Within ML-r2SCAN, Sn5Sb2 (space group C2/c) is found to have a product of resistivity and mean free path of 25 ×10⁻¹⁶ Ω m².
Mg$_{6}$Au$_{8}$Ni (space group R$\bar{3}$) was studied in ML-r2SCAN, where its product of resistivity and mean free path equals 14 ×10⁻¹⁶ Ω m².
Within ML-r2SCAN, Al$_{8}$Fe$_{5}$ (space group I4/m) is found to have a product of resistivity and mean free path of 32 ×10⁻¹⁶ Ω m².
Zn$_{4}$Ge$_{3}$ (space group Immm) was studied in ML-r2SCAN, where its product of resistivity and mean free path equals 11 ×10⁻¹⁶ Ω m².
Within ML-r2SCAN, AgNi$_{3}$La$_{2}$As$_{4}$ (space group P$\bar{4}$m2) is found to have a product of resistivity and mean free path of 23 ×10⁻¹⁶ Ω m².
ScLa$_{3}$P$_{4}$ (space group Cmmm) was studied in ML-r2SCAN, where its product of resistivity and mean free path equals 398 ×10⁻¹⁶ Ω m².
Within ML-r2SCAN, SnCu$_{3}$Ta$_{2}$Pa (space group Cmcm) is found to have a product of resistivity and mean free path of 21 ×10⁻¹⁶ Ω m².
Within ML-r2SCAN, Pd$_{3}$ScY$_{2}$ (space group P$\bar{3}$m1) is found to have a product of resistivity and mean free path of 10 ×10⁻¹⁶ Ω m².
Within ML-r2SCAN, FeRu4Ir7 (space group P-1) is found to have a product of resistivity and mean free path of 10 ×10⁻¹⁶ Ω m².
Ga$_{2}$CuTi (space group Cm) was studied in ML-r2SCAN, where its product of resistivity and mean free path equals 16 ×10⁻¹⁶ Ω m².
Zn$_{8}$Au$_{5}$Al (space group I$\bar{4}$) was studied in ML-r2SCAN, where its product of resistivity and mean free path equals 17 ×10⁻¹⁶ Ω m².
Within ML-r2SCAN, SnNi$_{2}$LaN (space group P4/nmm) is found to have a product of resistivity and mean free path of 16 ×10⁻¹⁶ Ω m².